Estimates, from a fitted model

For each compound: ML-estimated characteristic Debye temperature [K]; ML-estimated highest optical mode frequency [cm⁻¹]
Sn3V5, 340, 300
Ti0.98Zr0.02C, 920, 590
PdCGe (space group P63/mmc, hexagonal), 290, 810
Ga13Ho, 280, 240
Ta0.67Zr0.33 (space group Im-3m, cubic), 190, 200
YCoGa, 330, 250
EuMg2As2, 310, 260
V7O3, 570, 540
TmPrO3, 400, 610
vanadium sesquisulfide (V2S3), 410, 420
Sn3CuSr, 220, 180
Mo0.43Re0.57, 370, 240
Eu2Bi5BrO9, 230, 600
Re0.72F0.28, 380, 270
Sr3Ag3Dy2P5, 280, 280
Pt4Ca2O, 260, 400
SrCu2P1.9Sb0.1, 310, 320
P5ClO10, 340, 1300
Ca2.7Cd0.3Fe2Si3O12, 670, 960
RhMnSb3, 230, 230
CuCeP2, 330, 310
Re0.44Fe0.56, 410, 280
Ag10Eu3PrSb2P3, 190, 230
Cd2Si, 270, 210